Estimated by a model fitted to DFT

Q: What does ML-r2SCAN+rVV10 give for a Pt (100)/Cd (101̄1) stack?
A: The ideal work of separation is 3.81 J m⁻².

Task: estimate the ML-r2SCAN+rVV10 result for Fd-3m LaPt2(100) on Im-3m Ir3Ge7(100).
Answer: ideal work of separation 2.59 J m⁻²

Q: What does ML-r2SCAN+rVV10 give for a film of Mg (0001) on antifluorite-type Li₂O (111) (remark: this method failed a lab check: a work of adhesion's change between two substrates)?
A: The ideal work of separation is 0.28 J m⁻².

Q: What does ML-r2SCAN+rVV10 give for Im-3m Nb(100) on I-43d Y2C3(110)?
A: The ideal work of separation is 3.25 J m⁻².

Q: What does ML-r2SCAN+rVV10 give for a TaC (100)/CaS (100) stack (remark: this method failed a lab check: work of separation)?
A: The ideal work of separation is 0.63 J m⁻².

Task: estimate the ML-r2SCAN+rVV10 result for a ScSe (100)/LaSF (001) stack (remark: this method failed a lab check: work of separation).
Answer: ideal work of separation 1.6 J m⁻²

Q: What does ML-r2SCAN+rVV10 give for R-3m RbHoS2(0001) on P4/nmm PrOCl(001)?
A: The ideal work of separation is 0.16 J m⁻².

Q: What does ML-r2SCAN+rVV10 give for I-4 Ni3P(110) on P63/mmc InGaO3(10-10) (remark: this method failed a lab check: work of separation)?
A: The ideal work of separation is 1.21 J m⁻².

Q: What does ML-r2SCAN+rVV10 give for a HfS₃ (001)/BaSnO₃ (110) stack?
A: The ideal work of separation is 0.34 J m⁻².

Task: estimate the ML-r2SCAN+rVV10 result for Pm-3n Mo3Si(110) on P-6m2 LiPd(10-11).
Answer: ideal work of separation 2.96 J m⁻²

Task: estimate the ML-r2SCAN+rVV10 result for a Fe₄N (100)/NbO (100) stack.
Answer: ideal work of separation 4.28 J m⁻²

Q: What does ML-r2SCAN+rVV10 give for a TaB₂ (0001)/Rb₂PtC₂ (101̄0) stack (remark: this method failed a lab check: work of separation)?
A: The ideal work of separation is 0.83 J m⁻².

Q: What does ML-r2SCAN+rVV10 give for a Nb₅B₆ (010)/ThTe (110) stack?
A: The ideal work of separation is 2.88 J m⁻².

Task: estimate the ML-r2SCAN+rVV10 result for a Ti₃O (101̄0)/CdP₂ (010) stack (remark: this method failed a lab check: work of separation).
Answer: ideal work of separation 2.73 J m⁻²

Task: estimate the ML-r2SCAN+rVV10 result for a ScAl₃ (110)/CsBr (110) stack (remark: this method failed a lab check: work of separation).
Answer: ideal work of separation 0.77 J m⁻²

Task: estimate the ML-r2SCAN+rVV10 result for a Li₂PdO₂ (011)/ScAlN₂ (100) [wurtzite (11-20)] stack.
Answer: ideal work of separation 1.26 J m⁻²

Q: What does ML-r2SCAN+rVV10 give for Pm-3m LaMg(110) on C2/m Ni3Sn4(100)?
A: The ideal work of separation is 2.8 J m⁻².

Task: estimate the ML-r2SCAN+rVV10 result for a body-centered cubic W (110)/ScB₂ (0001) stack.
Answer: ideal work of separation 6.39 J m⁻²

Q: What does ML-r2SCAN+rVV10 give for Fm-3m Co2MnGa(111) on P-3m1 TiSe2(0001)?
A: The ideal work of separation is 1.78 J m⁻².

Q: What does ML-r2SCAN+rVV10 give for a TmTl (111)/rhombohedral Ga₂O₃ (101̄1) stack (remark: this method failed a lab check: work of separation)?
A: The ideal work of separation is 3.11 J m⁻².

Q: What does ML-r2SCAN+rVV10 give for an YH₂ (111)/KHgF₃ (100) stack (remark: this method failed a lab check: work of separation)?
A: The ideal work of separation is 4.81 J m⁻².

Q: What does ML-r2SCAN+rVV10 give for a hexagonal La (0001)/LaPt₂ (111) stack?
A: The ideal work of separation is 2.64 J m⁻².

Q: What does ML-r2SCAN+rVV10 give for a LaS (100)/Fe₃Si (111) stack?
A: The ideal work of separation is 1.82 J m⁻².

Q: What does ML-r2SCAN+rVV10 give for Pm-3m CsCl(110) on P-4m2 InGaP2(112) [zincblende (110)]?
A: The ideal work of separation is 0.39 J m⁻².